Within ML-r²SCAN + SOC, S13H12F3N5 (space group P-1) is found to have a conduction spin splitting of 0.0 meV. Within ML-DFT-r2SCAN, orthorhombic AlZnAuNb (space group Pmmm) is found to have a daylight through a 10 nm film of 31.0 %.